Predictions of a model fitted to DFT for possibly hypothetical materials.

We ran ML-r2SCAN on Ba3La3Al4Co8 (P-6m2) and found that its bulk modulus of elasticity is 48 GPa. When AcMn2PaO8 (I-4) is calculated with ML-r2SCAN+U, the bulk modulus of elasticity is 142 GPa. We ran ML-r2SCAN+U on P3MoO7 (Cmcm) and found that its bulk modulus of elasticity is 40 GPa. When As1 Mn2 Te1 (P1) is calculated with ML-r2SCAN, the bulk modulus of elasticity is 39 GPa. When Au3Zn2Al4 (C2/m) is calculated with ML-r2SCAN, the bulk modulus of elasticity is 109 GPa. We ran ML-r2SCAN on LuSc6Ge6 (Cmmm) and found that its bulk modulus of elasticity is 90 GPa. When As2 Ba6 Na2 O17 P2 (P-3m1) is calculated with ML-r2SCAN, the bulk modulus of elasticity is 73 GPa. We ran ML-r2SCAN on Ga1 Ni2 Ru1 Sc4 (R-3m) and found that its bulk modulus of elasticity is 115 GPa. When Mg2 O4 Zr1 (R-3m) is calculated with ML-r2SCAN, the bulk modulus of elasticity is 129 GPa. We ran ML-r2SCAN on CaSc3O (Pm-3m) and found that its bulk modulus of elasticity is 68 GPa. We ran ML-r2SCAN on Ca2 Ir1 Pt1 Si1 Sn1 (R-3m) and found that its bulk modulus of elasticity is 94 GPa. We ran ML-r2SCAN on Ag1 Ba1 Ti1 (Pnma) and found that its bulk modulus of elasticity is 34 GPa. We ran ML-r2SCAN on C1 La2 N5 Ta1 (Cmc2_1) and found that its bulk modulus of elasticity is 134 GPa. When C1 Mn2 P1 Y1 (Cmcm) is calculated with ML-r2SCAN, the bulk modulus of elasticity is 112 GPa. When Ca1 La1 Mg4 (Imm2) is calculated with ML-r2SCAN, the bulk modulus of elasticity is 32 GPa. We ran ML-r2SCAN on Mg1 Sn2 (P31m) and found that its bulk modulus of elasticity is 42 GPa.